# Approximate values from a learned model for known or invented materials

RbLuMgSe3 (Cmcm), antisite Mg on the Lu sublattice (Mg_Lu) / ML-HSE06 hybrid DFT (remark: further charges may be stable) / transition level above valence band (0/-1): 0.51 eV
melilite-type Ba2ZnGe2O7, Li substituting for Zn (Li_Zn) / ML-r²SCAN with HSE06 band edges (remark: further charges may be stable) / transition level above valence band (0/-1): 1.31 eV
ordered GeTe0.5Se0.5 (R3m), Al substituting for Ge (Al_Ge) / ML-DD-RSH-CAM (remark: further charges may be stable) / transition level above valence band (0/-1): 0.07 eV
HgMg2S3 (Fdd2), Li substituting for Mg (Li_Mg) / ML-r²SCAN with HSE06 band edges (remark: further charges may be stable) / transition level above valence band (0/-1): 0.69 eV
Rb2HgSiSe4 (I-42m), vacant Hg site (Va_Hg) / ML-HSE06 hybrid DFT (remark: further charges may be stable) / transition level above valence band (0/-1): 0.83 eV
Sr8Al10O5(BO3)12 (P-1), N substituting for O (N_O) / ML-r²SCAN with HSE06 band edges (remark: further charges may be stable) / transition level above valence band (0/-1): 2.90 eV
NaBO2 (P6_3/m), Ni substituting for Na (Ni_Na) / ML-HSE06 hybrid DFT (remark: further charges may be stable) / transition level above valence band (0/-1): 5.67 eV
K2SbF5 (Cmcm), F self-interstitial (F_i) / ML-HSE06 hybrid DFT (remark: further charges may be stable) / transition level above valence band (0/-1): 1.86 eV
Ga7AlP8 (F-43m), Mg on Ga's site / ML-HSE06 hybrid DFT (remark: further charges may be stable) / transition level above valence band (0/-1): 0.05 eV
RuSi (P2_13), B substituting for Si (B_Si) / ML-HSE06 hybrid DFT (remark: further charges may be stable) / transition level above valence band (0/-1): 0.02 eV
Sr2MnAs2 (Ibam), C substituting for As (C_As) / ML-r²SCAN with HSE06 band edges (remark: further charges may be stable) / transition level above valence band (0/-1): 0.71 eV
BeTe (F-43m), Al on Be's site / ML-HSE06 hybrid DFT (remark: further charges may be stable) / transition level above valence band (0/-1): 2.49 eV
LiGaSe2 (P-1), antisite Ga on the Se sublattice (Ga_Se) / ML-HSE06 hybrid DFT (remark: further charges may be stable) / transition level above valence band (0/-1): 2.09 eV
Ca2AlGeP (P2_1/m), Be substituting for Ge (Be_Ge) / ML-HSE06 hybrid DFT (remark: further charges may be stable) / transition level above valence band (0/-1): 0.20 eV
Sr3InRhO6 (R-3c), Li substituting for Sr (Li_Sr) / ML-HSE06 hybrid DFT (remark: further charges may be stable) / transition level above valence band (0/-1): 0.62 eV
LaTlZnSiTe4 (P2_1), As substituting for Si (As_Si) / ML-r²SCAN+rVV10 with HSE06 band edges (remark: further charges may be stable) / transition level above valence band (0/-1): 0.83 eV
SrGeTeO6 (P312), N substituting for O (N_O) / ML-r²SCAN with HSE06 band edges (remark: further charges may be stable) / transition level above valence band (0/-1): 3.16 eV
CdAu2SiS4 (I-42d), Ag substituting for Cd (Ag_Cd) / ML-r²SCAN+rVV10 with HSE06 band edges (remark: further charges may be stable) / transition level above valence band (0/-1): 0.35 eV
K4ZnW3O12 (P-1), N on O's site / ML-HSE06 hybrid DFT (remark: further charges may be stable) / transition level above valence band (0/-1): 2.44 eV
K2NiF4-type Rb2CdCl4, Li substituting for Cd (Li_Cd) / ML-r²SCAN+rVV10 with HSE06 band edges (remark: further charges may be stable) / transition level above valence band (0/-1): 1.53 eV
BaAu2O4 (I4_1/a), Cl substituting for O (Cl_O) / ML-HSE06 hybrid DFT (remark: further charges may be stable) / transition level above valence band (0/-1): 2.57 eV
AgInTeS (Cc), Pt on In's site / ML-r²SCAN+rVV10 with HSE06 band edges (remark: further charges may be stable) / transition level above valence band (0/-1): 0.69 eV
Na3SbO3 (I-43m), Cl on O's site / ML-r²SCAN with HSE06 band edges (remark: further charges may be stable) / transition level above valence band (0/-1): 2.90 eV
Mo2Se3O (P3m1), Se vacancy / ML-HSE06 hybrid DFT (remark: further charges may be stable) / transition level above valence band (0/-1): 0.96 eV
KAg2SbS4 (I222), K vacancy / ML-HSE06 hybrid DFT (remark: further charges may be stable) / transition level above valence band (0/-1): 0.03 eV
Sr3(BO3)P (P6_3/mmc), C substituting for O (C_O) / ML-r²SCAN with HSE06 band edges (remark: further charges may be stable) / transition level above valence band (0/-1): 1.37 eV
CaLaTlTe3 (P2_1/m), vacant Tl site (Va_Tl) / ML-r²SCAN+rVV10 with HSE06 band edges (remark: further charges may be stable) / transition level above valence band (0/-1): 0.02 eV
Zn3TlGaO6 (R3m), vacant Zn site (Va_Zn) / ML-r²SCAN with HSE06 band edges (remark: further charges may be stable) / transition level above valence band (0/-1): 0.94 eV
HfSnSi2O7 (C2), Nb substituting for Hf (Nb_Hf) / ML-HSE06 hybrid DFT (remark: further charges may be stable) / transition level above valence band (0/-1): 2.62 eV
La2Ag2O2TeSe (P4mm), Mg substituting for La (Mg_La) / ML-r²SCAN with HSE06 band edges (remark: further charges may be stable) / transition level above valence band (0/-1): 0.00 eV
AgTiNbO5 (P-1), Al on Ti's site / ML-r²SCAN with HSE06 band edges (remark: further charges may be stable) / transition level above valence band (0/-1): 0.87 eV
PtS2 (R-3m), H interstitial (H_i) / ML-HSE06 hybrid DFT (remark: further charges may be stable) / transition level above valence band (0/-1): 1.63 eV